Surrogate-model predictions

crystal, space group, system, functional, remark, result
baddeleyite (ZrO2), -, lanthanum–tin defect pair (La(Zr)–Sn(Zr)), ML-predicted HSE06, -, association energy for La(Zr)′ + Sn(Zr)^× ⇌ (La(Zr)–Sn(Zr))′ (energy released on pairing) 0.24 eV
HfZrO4, Pc, "Mg on Hf's site next to interstitial Be, an ordered alloy", ML-predicted HSE06, -, association energy for neutral pair from neutral constituents (energy released on pairing) 8.2 eV
4H-SiC, -, carbon–tin defect pair (C(Si)–Sn(Si)), ML-predicted HSE06, -, association energy for C(Si)^× + Sn(Si)^× ⇌ (C(Si)–Sn(Si))^× (energy released on pairing) 0.19 eV
zincblende SiGe, -, "gallium–cobalt defect pair (Ga(Si)–Co(i)), long-range-ordered alloy", surrogate HSE06, -, association energy for neutral pair from neutral constituents (energy released on pairing) 1.44 eV
orthorhombic HfO2, Pca2_1, silicon–fluorine defect pair (Si(Hf)–F(i)), estimated HSE06, -, association energy for Si(Hf)^× + F(i)′ ⇌ (Si(Hf)–F(i))′ (energy released on pairing) 0.8 eV
MgO, Fm-3m, Se on O's site next to Ti on Mg's site, ML-predicted HSE06, shallow levels aren't counted, charge-state transition level (2+/4+) referenced to the VBM 0.05 eV
α-SnO, P4/nmm, fluorine–zirconium defect pair (F(O)–Zr(Sn)), ML-predicted HSE06, -, association energy for EF at the VBM (energy released on pairing) 0.01 eV
cubic BN, F-43m, carbon–lithium defect pair (C(N)–Li(B)), ML-estimated HSE06, shallow levels aren't counted, acceptor ionization energy (−/0) 1.25 eV
wurtzite ZnO, -, B on Zn's site next to a vacancy of O, ML-predicted HSE06, -, association energy for B(Zn)^• + V(O)^•• ⇌ (B(Zn)–V(O))^••• (energy released on pairing) -0.05 eV
diamond cubic Si, Fd-3m, potassium–sodium defect pair (K(i)–Na(i)), surrogate HSE06, -, association energy for EF at the VBM (energy released on pairing) -0.27 eV
sapphire (Al2O3), -, iron–sodium defect pair (Fe(Al)–Na(i)), estimated HSE06, shallow levels aren't counted, charge-state transition level (0/+) referenced to the VBM 3.59 eV
bixbyite In2O3, Ia-3, indium–nickel defect pair (In(i)–Ni(i)), ML-estimated HSE06, -, association energy for In(i)^• + Ni(i)^× ⇌ (In(i)–Ni(i))^• (energy released on pairing) 0.41 eV